Values estimated by a neural network for known or invented materials (not calculations).

We ran ML-r²SCAN on a learned potential's paths on silicon vacancy migration in Lu6Si4O17 (space group P2/c, monoclinic) (ion charge: 3, path: the easiest) and found that its migration energy barrier is 2.34 eV.